Machine-learning estimates, not calculations

I4/mmm SrGa4(112) on Fm-3m TiC(100)
functional: ML-estimated r2SCAN+rVV10
work of separation: 1.63 J/m²

YScO3(100) on an InSb(110) substrate
functional: ML-estimated r2SCAN+rVV10
work of separation: 0.64 J/m²

ThTe(110) on a Mo3Ge(110) substrate
functional: ML-estimated r2SCAN+rVV10
work of separation: 3.33 J/m²

MoP2(111) on a Co2AlSi2(0001) substrate
functional: ML-estimated r2SCAN+rVV10
work of separation: 2.23 J/m²